Values estimated by a neural network for real and hypothetical materials (not simulated directly):

Task: estimate the ML-r²SCAN result for Ca2In2Mn3 (C2/m).
Answer: unscreened free-electron (Drude) plasma energy 2.51 eV

Task: estimate the ML-r²SCAN result for MnPd10Zn2 (Fmmm).
Answer: unscreened free-electron (Drude) plasma energy 4.49 eV

Task: estimate the ML-r²SCAN result for BaCu2Ge2Sr (P-3m1).
Answer: unscreened free-electron (Drude) plasma energy 4.10 eV

Task: estimate the ML-r²SCAN result for Ca4GePt3 (I4/mmm).
Answer: unscreened free-electron (Drude) plasma energy 4.21 eV

Q: What does ML-r²SCAN give for BaPtAs2 (Fmm2)?
A: The unscreened free-electron (Drude) plasma energy is 2.58 eV.

Task: estimate the ML-r²SCAN result for CaMn2GaIrAu3 (R32).
Answer: unscreened free-electron (Drude) plasma energy 3.34 eV

Q: What does ML-r²SCAN give for Hf2Ir2Ni (P2/m)?
A: The unscreened free-electron (Drude) plasma energy is 3.90 eV.

Q: What does ML-r²SCAN give for Co3Ga16Y4 (P-3m1)?
A: The unscreened free-electron (Drude) plasma energy is 2.76 eV.

Q: What does ML-r²SCAN give for Hf3IrZn2 (P-3m1)?
A: The unscreened free-electron (Drude) plasma energy is 3.21 eV.

Task: estimate the ML-r²SCAN result for AlBe2Rh2 (I4/mmm).
Answer: unscreened free-electron (Drude) plasma energy 5.58 eV

Task: estimate the ML-r2SCAN+rVV10 result for LaPbS (Pmmn).
Answer: unscreened free-electron (Drude) plasma energy 4.53 eV

Q: What does ML-r²SCAN give for Ir3NiNp2 (R-3m)?
A: The unscreened free-electron (Drude) plasma energy is 2.84 eV.

Task: estimate the ML-r²SCAN result for InIr5S (P4/mmm).
Answer: unscreened free-electron (Drude) plasma energy 4.38 eV

Task: estimate the ML-r²SCAN result for GaMg3Pd3 (R-3m).
Answer: unscreened free-electron (Drude) plasma energy 5.63 eV

Task: estimate the ML-r²SCAN result for AgAl3AuCu2Sr (R3).
Answer: unscreened free-electron (Drude) plasma energy 5.29 eV

Task: estimate the ML-r²SCAN result for MoRhCoZn (F-43m).
Answer: unscreened free-electron (Drude) plasma energy 1.91 eV

Q: What does ML-r²SCAN give for Ga12LaPt16Sr3 (Cmc2_1)?
A: The unscreened free-electron (Drude) plasma energy is 3.02 eV.

Q: What does ML-r²SCAN give for LaHoCo4Sn2 (Pm)?
A: The unscreened free-electron (Drude) plasma energy is 2.23 eV.

Task: estimate the ML-r²SCAN result for ZrTiAgAu (P4mm).
Answer: unscreened free-electron (Drude) plasma energy 3.87 eV

Task: estimate the ML-r2SCAN+rVV10 result for SeSnZn (C2/m).
Answer: unscreened free-electron (Drude) plasma energy 1.89 eV

Q: What does ML-r²SCAN give for MoNi9Si2 (P4/mmm)?
A: The unscreened free-electron (Drude) plasma energy is 2.72 eV.

Q: What does ML-r²SCAN give for BaAu2Sn2 (I4/mmm)?
A: The unscreened free-electron (Drude) plasma energy is 5.64 eV.

Task: estimate the ML-r²SCAN result for Ba2SrLa (P4mm).
Answer: unscreened free-electron (Drude) plasma energy 1.68 eV

Task: estimate the ML-r²SCAN result for Ni2Pt3SiTiY3 (Immm).
Answer: unscreened free-electron (Drude) plasma energy 2.80 eV